Machine-learning estimates, not calculations

crystal & method & remark & result \\
\hline
film of cubic Ba$_{3}$SnO(110) on hexagonal Ti(0001) & estimated r2SCAN+rVV10 & - & ideal work of separation (W$_{sep}$) 1.42 J m⁻² \\
Ga(010)/TaSi$_{2}$(0001) interface & estimated r2SCAN+rVV10 & this method has passed no lab check, and failed one on pairs that react & separation work 2.51 J m⁻² \\
film of hexagonal Ru(0001) on orthorhombic ZrPtGe(001) & estimated r2SCAN+rVV10 & - & ideal work of separation (W$_{sep}$) 4.13 J m⁻² \\
film of tetragonal ZrS(001) on orthorhombic PdGe(011) & estimated r2SCAN+rVV10 & - & ideal work of separation (W$_{sep}$) 0.91 J m⁻² \\
Na(110)/YPO$_{4}$(100) interface & estimated r2SCAN+rVV10 & this method failed a lab check: a work of adhesion's change between two substrates & separation work 0.65 J m⁻² \\
Pd(001)/Ti-ended CaTiO$_{3}$(010) interface & estimated r2SCAN+rVV10 & this method failed a lab check: a work of adhesion's change between two substrates & separation work 1.45 J m⁻² \\
Fm-3m Fe3Al(100) on Fm-3m NdSe(100) & estimated r2SCAN+rVV10 & - & ideal work of separation (W$_{sep}$) 2.08 J m⁻² \\
film of cubic Pd$_{13}$Te$_{3}$(111) on rutile-type RuO$_{2}$(100) & estimated r2SCAN+rVV10 & - & ideal work of separation (W$_{sep}$) 1.66 J m⁻² \\